Estimates for ideal, clean interfaces

[surrogate r2SCAN+rVV10] Fm-3m Au(100)/Pm-3m YbIn(111) stack: separation work = 2.55 J/m^2
[surrogate r2SCAN+rVV10] Cmcm NiB(111)/Fm-3m Ir2P(100) stack: separation work = 5.32 J/m^2
[surrogate r2SCAN+rVV10] P42/mnm RuO2(100)/R-3m Y2C(0001) stack: separation work = 4.47 J/m^2
[surrogate r2SCAN+rVV10] Fd-3m YPt2(111)/P4/mmm FePd(101) stack: separation work = 3.47 J/m^2
[surrogate r2SCAN+rVV10] P63/mmc Ta2GaC(0001)/Fd-3m YIr2(110) stack: separation work = 5.32 J/m^2
[surrogate r2SCAN+rVV10] I4/mcm Hf2Si(001)/I4/mmm Na4OI2(001) stack (remark: this method failed a lab check: work of separation): separation work = 0.55 J/m^2
[surrogate r2SCAN+rVV10] Nb(110) on Mo2C(101) (ζ-Fe2N structure) (remark: this method has passed no lab check, and failed one on pairs that react): ideal work of separation (W_sep) = 4.65 J/m^2
[surrogate r2SCAN+rVV10] P63/mmc CuS(0001)/P-3m1 Co2AlSi2(01-11) stack: separation work = 1.57 J/m^2
[surrogate r2SCAN+rVV10] R-3m KLaO2(10-14) on Fm-3m SrO(100): separation work = 1.3 J/m^2
[surrogate r2SCAN+rVV10] Pm-3m RuAl(100)/Pm-3n V3Sb(100) stack: separation work = 5.64 J/m^2
[surrogate r2SCAN+rVV10] P63/mmc LiO(11-20) on Fm-3m ThO2(110): separation work = 1.48 J/m^2
[surrogate r2SCAN+rVV10] Fd-3m ZnAl2S4(100)/Pnnm CaBr2(100) stack: separation work = 0.73 J/m^2
[surrogate r2SCAN+rVV10] Pnma PdSi(111)/I4/mmm Sr4As2O(001) stack (remark: this method failed a lab check: work of separation): separation work = 1.3 J/m^2
[surrogate r2SCAN+rVV10] P3121 Se(10-10) on P41212 TeO2(101): separation work = 0.26 J/m^2
[surrogate r2SCAN+rVV10] I4/mmm TiGa3(112)/Fm-3m LaH2(110) stack: separation work = 1.54 J/m^2
[surrogate r2SCAN+rVV10] P6422 TaSi2(10-11)/Fm-3m BaSe(100) stack (remark: this method failed a lab check: work of separation): separation work = 0.73 J/m^2
[surrogate r2SCAN+rVV10] P4/mmm MnPt(101)/Fm-3m YSe(100) stack: separation work = 1.93 J/m^2
[surrogate r2SCAN+rVV10] C2/m CuAl(001)/I-42m Cu2ZnSiTe4(001) stack (remark: this method failed a lab check: work of separation): separation work = 1.45 J/m^2
[surrogate r2SCAN+rVV10] Fm-3m Ca(111)/P42/mnm SnO2(110) stack (remark: this method failed a lab check: work of separation): separation work = 3.06 J/m^2
[surrogate r2SCAN+rVV10] I41md NbP(001) on I4/mmm Na4OI2(001) (remark: this method failed a lab check: work of separation): separation work = 0.77 J/m^2
[surrogate r2SCAN+rVV10] I41md TaP(103)/R-3m Ge4As2Te7(0001) stack (remark: this method failed a lab check: work of separation): separation work = 0.58 J/m^2
[surrogate r2SCAN+rVV10] Im-3m Li(110)/P63/mcm Zr5Si3(10-10) stack: separation work = 1.99 J/m^2
[surrogate r2SCAN+rVV10] P213 RhSi(110) on P21/c Ca3WO6(10-1) (remark: this method failed a lab check: work of separation): separation work = 1.55 J/m^2
[surrogate r2SCAN+rVV10] P-3m1 MgBr2(0001)/Pna21 ZnCl2(010) stack: separation work = 0.17 J/m^2